# Properties predicted by machine learning for possibly hypothetical materials (not calculations)

Within ML-DFT (r2SCAN), monoclinic barium calcium neptunium oxide (Ba₂CaNpO₆) (P2₁/c) (remark: without LO-TO splitting) is found to have a highest-frequency Γ mode without LO–TO splitting of 718 cm-1.
Within ML-PBEsol+U, hexagonal magnesium ruthenium oxide (MgRuO₃) (P6₃22) (remark: without LO-TO splitting) is found to have a highest-frequency Γ mode without LO–TO splitting of 673 cm-1.
orthorhombic strontium calcium yttrium oxide (Sr₃CaY₈O₁₆) (Pba2) was studied in ML-DFT (r2SCAN) (remark: without LO-TO splitting), where its highest-frequency Γ mode without LO–TO splitting equals 625 cm-1.
Within ML-DFT (r2SCAN), rhombohedral Bi₂TeS₂ (R3̄m) (remark: without LO-TO splitting) is found to have a highest-frequency Γ mode without LO–TO splitting of 237 cm-1.
Within ML-DFT (r2SCAN), tetragonal Zr₂Gd₂O₅Se₂ (I4/mmm) (remark: without LO-TO splitting) is found to have a highest-frequency Γ mode without LO–TO splitting of 848 cm-1.
Within ML-DFT (r2SCAN), rhombohedral TiNbP₃O₁₂ (R3c) (remark: without LO-TO splitting) is found to have a highest-frequency Γ mode without LO–TO splitting of 1283 cm-1.
Cd2NiFe3O8 (R-3m) was studied in ML-r2SCAN+U (remark: without LO-TO splitting), where its highest-frequency Γ mode without LO–TO splitting equals 639 cm-1.
Within ML-DFT (r2SCAN), tetragonal Bi₂ZnLu₂Rb₂O₈ (I4̄2d) (remark: without LO-TO splitting) is found to have a highest-frequency Γ mode without LO–TO splitting of 654 cm-1.